Output of a DFT surrogate for real and hypothetical materials (not first-principles results)

Within ML-hybrid DFT (HSE06), monoclinic TlZn2Br5 (P21/m) is found to have a reflectance below the gap of 0.096. Within ML-DFT (r2SCAN), LiBa2Cl5 (C2/c) is found to have a reflectance below the gap of 0.068. Within ML-hybrid DFT (HSE06), monoclinic LiMnInTe3 (Cm) is found to have a reflectance below the gap of 0.183. CaV3GeO9 (P63/mmc) was studied in ML-r²SCAN+U and HSE06, where its reflectance below the gap equals 0.117. Within ML-hybrid DFT (HSE06), orthorhombic gallium oxychloride (Pmmn) is found to have a reflectance below the gap of 0.083. orthorhombic Si3H5I3N10 (Pmmn) was studied in ML-hybrid DFT (HSE06), where its reflectance below the gap equals 0.097. cubic LaRhZn4 (F-43m) was studied in ML-DFT (r2SCAN), where its reflectance below the gap equals 0.477. orthorhombic Al5P3Se2S (Pmm2) was studied in ML-hybrid DFT (HSE06), where its reflectance below the gap equals 0.176.